- rhombohedral La2AsSe [R-3m, #166]: ML-r²SCAN+rVV10 cohesive energy 5.7 eV/atom
- orthorhombic SrAgAuZn [Cmmm, #65]: ML-r²SCAN cohesive energy 2.8 eV/atom
- Ti6RuZn5 [Immm]: ML-r²SCAN cohesive energy 3.8 eV/atom
- orthorhombic Ca4Mg4Cu5Ir6Au5 [Pmm2, #25]: ML-r²SCAN cohesive energy 4.3 eV/atom
- cubic NiC2 [Pa-3, #205]: ML-r²SCAN cohesive energy 6.0 eV/atom
- Rb4Li2Al2SnPbF22 [P-1]: ML-r²SCAN cohesive energy 4.1 eV/atom
- rhombohedral Sc6CrO12 [R-3, #148]: ML-r²SCAN cohesive energy 6.6 eV/atom
- tetragonal Na8Ti6Ge11O33 [P4/nbm, #125]: ML-r²SCAN cohesive energy 5.2 eV/atom
- monoclinic Rh3AlSi5 [C2/c, #15]: ML-r²SCAN cohesive energy 5.4 eV/atom
- BaAgScTe3 [Cmcm]: ML-r²SCAN+rVV10 cohesive energy 4.2 eV/atom
- monoclinic Ca3Y3Si4 [Cm, #8]: ML-r²SCAN cohesive energy 4.4 eV/atom
- rhombohedral Hf2Mn2Co5BAs2 [R-3m, #166]: ML-r²SCAN cohesive energy 5.0 eV/atom
- monoclinic Ti6Ga7Fe4Co2 [P2/m, #10]: ML-r²SCAN cohesive energy 4.4 eV/atom
- orthorhombic Pd6Ru5Ge [Immm, #71]: ML-r²SCAN cohesive energy 4.9 eV/atom
- rhombohedral Ca4Al2Sb2Se3 [R-3m, #166]: ML-r²SCAN cohesive energy 4.1 eV/atom
- rhombohedral PtScO2 [R-3m, #166]: ML-r²SCAN cohesive energy 6.2 eV/atom